# Neural-network predictions

When a La(111)/Zr-ended SrZrO3(101) (orthorhombic perovskite structure) stack is calculated with ML-r²SCAN+rVV10 (remark: this method failed a lab check), the work of separation is 1.61 J/m².